Estimates from a network trained on simulations for possibly hypothetical materials (not first-principles results)

[ML-r2SCAN meta-GGA] Sr3Sn2 intermetallic (P43212), (102)-oriented surface: surface energy = 0.64 J/m2
[ML-r2SCAN meta-GGA] RhSiV (F-43m): formation energy = -0.62 eV/atom
[ML-r2SCAN+rVV10] α-W(110) covered by Hf5Te4(100) (remark: this method failed a lab check): work of separation = 2.13 J/m²
[ML-r2SCAN meta-GGA] ZrHg intermetallic (Cmcm), (112)-oriented surface: work function = 4.00 eV
[ML-r2SCAN+rVV10] ML antimonene supported on ruthenium(10-11): unrelaxed work of separation = 2.75 J/m²
[ML-r2SCAN meta-GGA] yttrium rhodium silicide (Y4Rh9Si5) (R-3m), (0001)-oriented surface: work function = 2.98 eV
[ML-r2SCAN+rVV10] tantalum hemicarbide (0001) with a Cu3Au(111) overlayer (remark: this method failed a lab check): work of separation = 4.22 J/m²
[ML-r2SCAN meta-GGA] Mg2TaN3 (P21/c): formation energy = -1.31 eV/atom
[ML-r2SCAN meta-GGA] KCuU2V2O12 (P21/c): hole mass = 11.5 m_e
[ML-r2SCAN0] SrMgO2 (Pm): static dielectric constant = 10.1
[ML-r2SCAN+rVV10] ML zirconium diselenide supported on hafnium(0001): unrelaxed work of separation = 2.40 J/m²
[ML-r2SCAN+rVV10, from the Fermi surface] platinum palladium sulfide (Pt2PdS4) (P4mm): mean plasma frequency = 1.33 eV
[ML-r2SCAN+rVV10] Pd (R-3m), dilute Pt solute: heat of solution from its element = -0.09 eV
[ML-r2SCAN meta-GGA] amorphous Fe47Ni25Co20Zr8 (remark: a learned potential made the glass; the modulus is about 15% above a fully relaxed glass's): Young's modulus = 139 GPa
[ML-r2SCAN meta-GGA] copper zinc oxide (CuZn3O3) (Pmm2), neutral missing O atom (v_O), μ_O at the O-rich limit: formation energy = 3.30 eV
[ML-r2SCAN meta-GGA] Ti3Ir/AlGaN2(0001) contact: interface energy = -1.01 J/m²